Rough figures, taken from calculations and perturbed at random

compound & symmetry & case & functional & remark & result \\
\hline
β-Si3N4 & - & Al_Si-Hf_Si complex & approximate HSE06 & - & neutral complex dissociation energy 0.36 eV \\
4H-SiC & P63mc & substitutional S on the C site paired with C substituting for Si at nearest-neighbour distance & approximate HSE06 & C_Si–S_C(+2) can rearrange into a lower defect; C_Si–S_C can rearrange into a lower defect & binding energy (positive if they attract) (C_Si(0) + S_C(+2) → C_Si–S_C(+2)) 0.53 eV \\
corundum (Al2O3) & - & C at an O site next to Mg in place of one Al atom & approximate HSE06 & C_O–Mg_Al(+5) may not be converged; C_O(+6) may not be converged & complex binding energy for total charge +5 3.03 eV \\
monoclinic HfO2 & - & Zr on Hf's site next to interstitial F & approximate HSE06 & the host may rearrange around Zr_Hf–F_i(0); Zr_Hf–F_i can rearrange into a lower defect & 0/-1 thermodynamic level (from VBM) 1.65 eV \\
beta-Ga2O3 & C2/m & Hf on the Ga site next to a Sn atom occupying a Ga site & approximate HSE06 & - & binding energy for all-neutral constituents -0.82 eV \\
bixbyite In2O3 & - & N on O's site next to Si on In's site & approximate HSE06 & - & binding energy (Fermi level at the conduction band's bottom) 0.3 eV \\
GaN & P63mc & Be hopping via vacancies, wurtzite, on Ga's site, paired with a vacancy of Ga, charge -4 & approximate r2SCAN & The guest and the vacancy have formal charges of one sign, so they may repel, and be kept together only by the definition & migration barrier (within the (0 0 1) plane) 2.27 eV \\
MgO & Fm-3m & Na on Mg's site next to Na on Mg's site & approximate HSE06 & - & -1/-2 level relative to the VBM 1.23 eV \\
HfZrO4 & Pc & Al_Zr-C_O pair, an ordered alloy & approximate HSE06 & the host may rearrange around C_O(+4) & binding energy associated with Al_Zr(-1) + C_O(+4) → Al_Zr–C_O(+3) 2.26 eV \\
wurtzite AlN & - & nearest-neighbor pair of a Ti_Al substitution and Hf at an Al site & approximate HSE06 & - & neutral binding energy 1.02 eV \\